Approximate values: calculated results with some random noise added.

For a nitrogen-on-oxygen substitution complexed with a chlorine-on-oxygen substitution in Cu2O (No. 224) (remark: Cl_O–N_O can rearrange into a lower defect), the ε(+/0) − Ev expected from approximate HSE06 hybrid DFT is -0.48 eV.
[approximate HSE06 hybrid DFT] The pair binding energy for neutral pair from neutral constituents (energy released on pairing) for a scandium-on-silicon substitution complexed with a phosphorus-on-carbon substitution in 4H-SiC (No. 186) is about 3.8 eV.
At the approximate HSE06 hybrid DFT level, the band offset CBM(Ge) − CBM(Si) for the junction formed by a layer of Ge on (111)-oriented Si is about 0.2 eV.
For Sr0.5Pb0.5Sn0.5Ti0.5O3/KTaO3 on KTaO3(001), we find the approximate dielectric-dependent hybrid + SOC band offset VBM(Sr0.5Pb0.5Sn0.5Ti0.5O3) − VBM(KTaO3) to be about 1.07 eV.
The approximate HSE06 hybrid DFT data give the pair binding energy for neutral pair from neutral constituents (energy released on pairing) for the oxygen vacancy complexed with an indium-on-tin substitution in rutile SnO2 (No. 136) as about 2.36 eV.
Question: For the silicon vacancy complexed with an oxygen-on-carbon substitution in 3C-SiC (No. 216) (remark: v_Si can rearrange into a lower defect), what is the pair binding energy for (O_C–V_Si)^+ formed from O_C^2+ + V_Si^- (energy released on pairing) in approximate r2SCAN meta-GGA? Answer: 3.3 eV.
If approximate HSE06 hybrid DFT is used for diffusion of oxygen-site sulfur via oxygen vacancies in zircon-type HfSiO4 (doubly positive), the resulting E_mig for 3D diffusion is about 2.4 eV.
The approximate HSE06 + SOC value of the band offset VBM(Al0.625Ga0.375P0.625Sb0.375) − VBM(Al0.75Ga0.25As0.625P0.375) for Al0.625Ga0.375P0.625Sb0.375/Al0.75Ga0.25As0.625P0.375 on GaAs(001) is 0.60 eV.
System: the oxygen self-interstitial complexed with a silicon-on-hafnium substitution in ZrHfO4 (No. 7, an ordered alloy); functional: approximate HSE06 hybrid DFT; pair binding energy for neutral pair from neutral constituents (energy released on pairing): 0.6 eV.
For a system consisting of the rhombohedral CdCN2 (01-12)/rock-salt TbN (100) heterojunction (remark: 4f levels left out), the approximate r2SCAN+rVV10 with HSE06 band edges band offset CBM(CdCN2) − CBM(TbN) is 1.64 eV.
With exchange and correlation described by approximate HSE06 hybrid DFT, the ε(2+/0) − Ev for the gallium vacancy complexed with a tin-on-gallium substitution in monoclinic Ga2O3 (remark: Sn_Ga–v_Ga(+2) can rearrange into a lower defect; the host may rearrange around Sn_Ga–v_Ga(+2); Sn_Ga–v_Ga can rearrange into a lower defect) is 1.1 eV.
Approximate r2SCAN+rVV10 | monolayer WS2 on Ti3C2Cl2 | unrelaxed work of separation W_sep | 0.0 J/m2
Approximate r2SCAN+rVV10 puts the work of separation per unit area for cubic Laves phase NdPt2 (111) on orthorhombic As2SO6 (001) (remark: this method failed a lab check: work of separation) at 2.83 J/m2.
The predicted upper limit on E_mig for 3D diffusion for interstitial gold diffusion in wurtzite BeO (singly negative) (remark: In r2SCAN a form with the displaced host atom further from the guest, or the host further rearranged, lies up to 0.3 eV below the lowest compact form), using approximate r2SCAN meta-GGA, is about 1.5 eV.
[approximate HSE06 hybrid DFT] The metastable ε(2+/+) − Ev for a magnesium-on-silicon substitution complexed with a boron-on-silicon substitution in α-quartz SiO2 (remark: the host may rearrange around B_Si–Mg_Si(+2)) is about 0.50 eV.
